Estimated by a model fitted to DFT

compound, symmetry, system, theory, remark, result
zircon-type HfSiO₄, -, Si-site Be neighboring interstitial vanadium, ML-HSE, shallow levels aren't counted, (+3/+2) thermodynamic transition level below the conduction band edge 6.95 eV
zinc-blende Si₀.₅Ge₀.₅, -, "Si-site Bi neighboring interstitial Na, chemically ordered alloy", ML-estimated HSE, shallow levels aren't counted, (+2/0) thermodynamic transition level below the conduction band edge 0.44 eV
4H-SiC, P6₃mc, Si-site In neighboring C-site P, ML-predicted HSE, shallow levels aren't counted, (+1/0) thermodynamic transition level below the conduction band edge 3.08 eV